Q: What does ML-r2SCAN with HSE06 band edges give for H in an interstitial position in triclinic Cu₂ZnSnSeS₃ (P1, No. 1) (growth conditions most conducive to defect formation) (remark: further charges may be stable)?
A: The ΔH_f (E_F = E_VBM + E_g/2) is 1.5 eV.

Task: estimate the ML-r2SCAN+rVV10 with HSE06 band edges result for H in an interstitial position in monoclinic V₆Se₇ (P2₁/m, No. 11) (growth conditions most conducive to defect formation) (remark: further charges may be stable).
Answer: ΔH_f (E_F = E_VBM + E_g/2) 1.4 eV

Q: What does ML-r2SCAN+rVV10 with HSE06 band edges give for a missing Cd atom in hexagonal CdS (P6₃mc, No. 186) (growth conditions most conducive to defect formation) (remark: further charges may be stable)?
A: The ΔH_f (E_F = E_VBM + E_g/2) is 2.2 eV.

Q: What does ML-r2SCAN with HSE06 band edges give for Sn on B's site in Sr3(BO3)P (P63/mmc) (in the growth that favours it most) (remark: further charges may be stable)?
A: The ΔH_f (E_F = E_VBM + E_g/2) is 2.3 eV.

Q: What does ML-r2SCAN with HSE06 band edges give for Sr vacancy in Sr2PdRhO6 (C2/m) (in the growth that favours it most) (remark: further charges may be stable)?
A: The ΔH_f (E_F = E_VBM + E_g/2) is 3.0 eV.

Q: What does an ML model of the study of a defect (r2SCAN+rVV10, against HSE06's band edges) give for an Al substitutional on Ga in trigonal GaZrSe₃ (P3̄m1, No. 164) (remark: further charges may be stable)?
A: The formation energy of the defect with the Fermi level at mid-gap, under growth conditions that favour it is 0.1 eV.

Task: estimate the ML-r2SCAN with HSE06 band edges result for antisite Ta on the Ga sublattice in triclinic Ga₄Ta₂O₁₁ (P1̄, No. 2) (growth conditions most conducive to defect formation) (remark: further charges may be stable).
Answer: ΔH_f (E_F = E_VBM + E_g/2) -1.2 eV

Q: What does ML-r2SCAN+rVV10 with HSE06 band edges give for interstitial Mn in In2AsP (P-4m2) (in the growth that favours it most) (remark: further charges may be stable)?
A: The ΔH_f (E_F = E_VBM + E_g/2) is 1.1 eV.

Task: estimate the ML-r2SCAN with HSE06 band edges result for a missing Y atom in monoclinic NaYZrS₄ (P2/m, No. 10) (growth conditions most conducive to defect formation) (remark: further charges may be stable).
Answer: ΔH_f (E_F = E_VBM + E_g/2) 2.4 eV

Task: estimate the ML-r2SCAN with HSE06 band edges result for Al on Zn's site in ZnGa2Se4 (I-4) (in the growth that favours it most) (remark: further charges may be stable).
Answer: ΔH_f (E_F = E_VBM + E_g/2) -0.1 eV

Q: What does an ML model of the study of a defect (r2SCAN+rVV10, against HSE06's band edges) give for interstitial H in PbPtF6 (R-3) (remark: further charges may be stable)?
A: The formation energy of the defect with the Fermi level at mid-gap, under growth conditions that favour it is 1.0 eV.

Task: estimate the ML-r2SCAN+rVV10 with HSE06 band edges result for a missing Si atom in triclinic Cs₃SiAsSe₇ (P1̄, No. 2) (growth conditions most conducive to defect formation) (remark: further charges may be stable).
Answer: ΔH_f (E_F = E_VBM + E_g/2) 1.0 eV